Estimated by a model fitted to DFT

* 4H-SiC [P63mc], Bi on C's site next to Mg on Si's site: ML-DFT-HSE06 (remark: shallow levels aren't counted) trap level E_t − E_v (2+/+) 0.1 eV
* ZB AsGa, As–Cd complex (AsGa–CdGa): ML-estimated DFT-HSE06 binding energy E_b (p-type limit, E_F = E_v, positive = bound) 0.62 eV
* zincblende CdTe [F-43m], Sb_{i} diffusion, 1+ charge state: surrogate DFT-HSE06 migration barrier 0.6 eV
* diamond cubic Si [Fd-3m], B on Si's site next to Pd on Si's site: ML-DFT-HSE06 binding energy E_b ((B_{Si}-Pd_{Si})⁻ formed from B_{Si}⁻ + Pd_{Si}⁰, positive = bound) 0.1 eV